Formula & Space group & System & Theory & Isotopically pure lattice thermal conductivity [W/(m K)] \\
\hline
CaMgSe$_{2}$ & #123 & at 300 K & ML-r²SCAN+rVV10 & 5.5 \\